At the ML-r²SCAN level, amorphous Fe59B30Ga11 oxynitride with 16% N (remark: a learned potential made the glass) shows a static relative permittivity of 10.9.

At the ML-r²SCAN+rVV10 level, tetragonal ThOSe(001) with a cubic Co2FeGa(110) overlayer (remark: this method failed a lab check) shows a work of separation (WoS) of 1.34 J m-2.

At the ML-r²SCAN+rVV10 level, amorphous Sn44Ge17Se19S20 (remark: a learned potential made the glass) shows a formation energy relative to the pure elements of -0.14 eV/atom.

At the ML model of the study of adsorption in HSE06 (starting from r²SCAN's structures) level, FrCs2CrF6(031) [P21] shows an adsorption energy E_ads of H at the HSE06 level of 0.20 eV.